ML-r²SCAN gives triclinic Ca₄Ta₂AlGaO₁₂ (space group P1̄) (remark: without LO-TO splitting) a highest phonon wavenumber at q = 0 (without LO–TO splitting) of 848 cm⁻¹. ML-r²SCAN with HSE06 band edges gives nickel at the copper position in monoclinic LaCuSe₂ (space group P2₁/c) (in the growth that favours it most) (remark: further charges may be stable) a midgap formation energy of 0.56 eV.